Learned estimates of DFT results (not calculations).

Within ML-HSE06 hybrid DFT, the (112) facet of Ga$_{6}$CuAg$_{3}$Sb$_{4}$Te$_{8}$ [I$\bar{4}$m2, no. 119] (from the bulk band edges) is found to have an ionization potential (IP) of 5.0 eV.

Sc2GeS5 [Pmmn] was studied in ML-r²SCAN+rVV10, where its electron effective mass equals 0.8 m_e.

Within ML-r²SCAN+rVV10 with HSE06 band edges, monolayer arsenene on HfTe2 (remark: this method failed a lab check) is found to have an n-type barrier height of 1.3 eV.

Within ML-r²SCAN+rVV10, NaFePoS [Pnma, no. 62] is found to have a shear elastic modulus of 13 GPa.

Ca$_{10}$Mg$_{2}$Al$_{9}$Zn$_{5}$Pd$_{6}$ [Cmmm, no. 65] was studied in ML-r2SCAN meta-GGA, where its shear elastic modulus equals 32 GPa.

Ca2CoPt3Si4 [P-6] was studied in ML-r2SCAN meta-GGA, where its shear elastic modulus equals 53 GPa.

The (211) facet of La$_{5}$CSe$_{4}$ [I4, no. 79] was studied in ML-r2SCAN meta-GGA, where its work function equals 2.3 eV.

Within ML-r2SCAN meta-GGA, BaLu2Be15ZnO20 [P-1] (temperature: 300) is found to have a r2SCAN-BTE orientationally averaged lattice thermal conductivity at 300 K in the isotopically pure limit of 6 W m-1 K-1.

Within ML-HSE06 hybrid DFT, Sr$_{4}$MnTaO$_{8}$ [Cmmm, no. 65] is found to have an ε$_{∞}$ of 3.9.

Li$_{3}$Sc$_{3}$TiSi$_{2}$O$_{12}$ [Pnma, no. 62] (temp. 300 K) was studied in ML-r²SCAN+U, where its lattice thermal conductivity without isotope scattering equals 4 W m-1 K-1.

Li$_{3}$NO$_{4}$ [Pnma, no. 62] was studied in ML-r2SCAN meta-GGA, where its electronic dielectric permittivity ε$_{el}$ (r2SCAN meta-GGA) equals 2.4.

the WNi$_{4}$/boron phosphide (001) metal-semiconductor junction was studied in ML-r2SCAN meta-GGA, where its interface energy per unit area equals 1.1 J/m^2.